{"formula": "NiV5La6Ca3O24", "sg": "P63mc", "xc": "ML-r2SCAN+U", "energy separation to the next valence band of the same spin [eV]": 0.00}
{"formula": "WV3Ca3O9F8", "sg": "P-1", "xc": "ML-r²SCAN", "energy separation to the next valence band of the same spin [eV]": 1.24}
{"formula": "CrGa2SbO8", "sg": "Cmmm", "xc": "ML-r2SCAN+U", "energy separation to the next valence band of the same spin [eV]": 0.30}
{"formula": "PuCrSrO6", "sg": "P-31c", "xc": "ML-r2SCAN+U", "energy separation to the next valence band of the same spin [eV]": 0.00}